Machine-learning estimates for possibly hypothetical materials (not calculations).

ML-r²SCAN+rVV10 with HSE06 band edges run on Al(001) on CaMoO4(001) (scheelite structure) finished: Ec − EF at the interface = 0.42 eV
ML-r²SCAN+rVV10 with HSE06 band edges run on Ce (001)–AlF3 (01−12) interface finished: Ec − EF at the interface = 2.24 eV